{"formula": "NaCl-type YC", "xc": "ML-r2SCAN, quasi-harmonic to first order", "r²SCAN orientation-averaged coefficient of linear thermal expansion at room temperature [ppm/°C]": 8.2}
{"formula": "ScCo deposited on GaN(10-10)", "xc": "ML-r2SCAN with HSE06 band edges", "remark": "this method failed a lab check", "n-type SBH [eV]": 0.64}
{"formula": "C7H13CoN12 (1-10)", "sg": "P-1, no. 2", "case": "from the bulk band edges", "xc": "ML-r2SCAN+rVV10", "E_vac − E_VBM [eV]": 5.76}
{"formula": "monolayer MoSe2 on MoSi2(110)", "xc": "ML-r2SCAN+rVV10", "unrelaxed work of adhesion [J/m^2]": 0.78}